Pt$_3$Sn$_4$ in Ia$\bar{3}$d; ML-r²SCAN; absorptive part of the interband relative permittivity at 1.25 eV 30.8
La$_2$Mg$_3$Zr in P4$_2$/mnm; ML-r²SCAN; absorptive part of the interband relative permittivity at 1.25 eV 36.1
Mg2Au6Mn3 in P1; ML-r²SCAN; absorptive part of the interband relative permittivity at 1.25 eV 31.3
Sc$_4$Ge$_3$Au$_2$ in P$\bar{3}$m1; ML-r²SCAN; absorptive part of the interband relative permittivity at 1.25 eV 24.1
Y$_2$ScMnSi$_2$ in P$\bar{4}$m2; ML-r²SCAN; absorptive part of the interband relative permittivity at 1.25 eV 19.9
MgAgPt in P4/nmm; ML-r²SCAN; absorptive part of the interband relative permittivity at 1.25 eV 21.0
Y$_2$Pd$_6$SnB in R$\bar{3}$m; ML-r²SCAN; absorptive part of the interband relative permittivity at 1.25 eV 21.7
GdHf$_6$Si$_2$Ni$_2$Sn$_2$ in P$\bar{3}$m1; ML-r²SCAN; absorptive part of the interband relative permittivity at 1.25 eV 24.4